Machine-learning estimates, not calculations

According to ML-estimated r2SCAN+rVV10, RuAl₂ (101)/LaCuOSe (101) has a work of separation of 1.45 J/m^2.

According to ML-estimated r2SCAN+rVV10, Fd-3m ScNi2(111) on R-3m Ca2PI(0001) (remark: this method failed a lab check: work of separation) has a work of separation of 0.62 J/m^2.

According to ML-estimated r2SCAN+rVV10, ThN (100)/V₆Si₅ (010) has a work of separation of 2.51 J/m^2.

According to ML-estimated r2SCAN+rVV10, Ti₃SiC₂ (101̄2)/PtSi (100) has a work of separation of 2.78 J/m^2.

According to ML-estimated r2SCAN+rVV10, NaI (100)/LaOF (001) has a work of separation of 0.61 J/m^2.

At the ML-estimated r2SCAN+rVV10 level, the Be (0001)/KCl (001) (rock salt type) interface (remark: this method failed a lab check: a work of adhesion's change between two substrates) shows a work of separation of 0.31 J/m^2.

According to ML-estimated r2SCAN+rVV10, the Re (0001)/SiC (101̄0) (4H structure) interface (remark: this method failed its lab check) has a work of separation of 3.62 J/m^2.

According to ML-estimated r2SCAN+rVV10, t-HfO₂ (001)/BiInO₃ (110) has a work of separation of 1.05 J/m^2.